# Values estimated by a neural network for real and hypothetical materials (not first-principles results)

ML-r2SCAN with HSE06 band edges predicts that lithium substituting for cadmium (Li_Cd) in CdGeAsP (I2_12_12_1, orthorhombic) (at the chemical potential limit most favorable to the defect) (remark: further charges may be stable) has a defect formation enthalpy with the Fermi energy at midgap of 0.4 eV. an ML model of the study of a defect (r2SCAN, against HSE06's band edges) predicts that zirconium substituting for indium (Zr_In) in InAs (P6_3mc, hexagonal) (remark: further charges may be stable) has a formation energy of the defect with the Fermi level at mid-gap, under growth conditions that favour it of 1.4 eV.